These calculated values have been blurred a little, so none is exact.

Approximate r²SCAN GB segregation free energy for the Zn impurity in Ir at T = 900 K: -0.30 eV.
Approximate r²SCAN | substitutional S on the As or P site at the In0.5Ga0.5P/GaAs(001) heterointerface (areal density 1.56 × 10¹⁴ cm⁻²) | bulk-to-interface segregation energy ΔE_seg (GaAs bulk reference) | about -0.2 eV
Question: For Ga on Al's site next to Ge on Al's site in wurtzite AlN (P63mc), what is the pair binding energy (EF = Ev + Eg/2, energy released on pairing) in approximate HSE06? Answer: about 0.31 eV.
What does approximate r2SCAN+rVV10 with HSE06 band edges give for the CBM of Mo0.75W0.25Se2 relative to WTeSe of Mo0.75W0.25Se2 on WTeSe? about -0.52 eV.
Within the approximate HSE06 approximation, the metastable (2+/+) level's depth below the conduction band minimum for the silicon-carbon pair (Si_Ga–C_O) in β-gallium(III) oxide takes the value about 2.7 eV.
The pair binding energy (Ga_In• + Si_In• ⇌ (Ga_In-Si_In)••, energy released on pairing) that approximate PBE0 assigns to the silicon-gallium pair (Si_In–Ga_In) in cubic indium(III) oxide is about 0.9 eV.
Within approximate HSE06, the (2+/+) level's depth below the conduction band minimum for the silicon-silicon pair (Si_Hf–Si_Hf) in polar orthorhombic hafnia (Pca21) (remark: the host may rearrange around Si_Hf–Si_Hf(+2)) comes to 5.49 eV.
The approximate r2SCAN+rVV10 with HSE06 band edges prediction for the VBM of MoSi2N4 relative to MoSe2 of a vertical MoSe2/MoSi2N4 heterostructure of monolayers (remark: this method failed a lab check: barrier for holes) is about -0.30 eV.
The table lists the approximate HSE06 pair binding energy (neutral defects, energy released on pairing) for the vacancy-boron pair (V_Al–B_Al) in wurtzite aluminum nitride (P63mc) (remark: B_Al–v_Al can rearrange into a lower defect; v_Al can rearrange into a lower defect) as 0.67 eV.
Modelling Ba0.5Sr0.5ZrO3/SrSnO3, pseudomorphic on Ba0.5Sr0.5ZrO3(001) (remark: this method failed a lab check: barrier for electrons) with approximate dielectric-dependent hybrid with spin–orbit coupling, one finds that the CBM of SrSnO3 relative to Ba0.5Sr0.5ZrO3 is -1.6 eV.
If you need the barrier height ΦBp for Ru2Si on top of Si (100), with interfacial Te (remark: this method failed its lab check), approximate r2SCAN with HSE06 band edges gives 0.87 eV.
